Estimated by a model fitted to DFT

When hexagonal Ru(0001)/cubic FeCo(110) is calculated with ML-predicted r2SCAN+rVV10, the W_sep is 5.26 J/m^2.

We ran ML-predicted r2SCAN+rVV10 on tetragonal PdHg(111)/cubic ZnSe(110) (remark: this method failed a lab check: work of separation) and found that its W_sep is 0.93 J/m^2.

When SiC(110) [F4̄3m]/orthorhombic Rh₂O₃(001) is calculated with ML-predicted r2SCAN+rVV10, the W_sep is 3.86 J/m^2.

We ran ML-predicted r2SCAN+rVV10 on cubic TaIr₃(100)/hexagonal Ti(101̄0) and found that its W_sep is 5.99 J/m^2.

We ran ML-predicted r2SCAN+rVV10 on bcc W(111)/cubic LaRu₂(111) and found that its W_sep is 3.98 J/m^2.

We ran ML-predicted r2SCAN+rVV10 on OsO₂(110) with a Ni(001) overlayer (remark: this method has passed no lab check, and failed one on pairs that react) and found that its W_sep is 2.85 J/m^2.

When tetragonal NbAs(001)/tetragonal CuAl₂(110) is calculated with ML-predicted r2SCAN+rVV10, the W_sep is 3.68 J/m^2.

We ran ML-predicted r2SCAN+rVV10 on P63/mmc Cr2AlC(0001) on P6/mmm LaZn5(0001) and found that its W_sep is 4.07 J/m^2.